{"formula": "amorphous Ge26As13S61", "xc": "an ML model of a learned potential", "mass density (ρ) [g/cm³]": 2.8}
{"formula": "amorphous Mg23.5Ge14.4Ti3.3O58.8", "xc": "ML-r²SCAN", "remark": "a learned potential made the glass", "energy of formation per atom [eV per atom]": -2.6}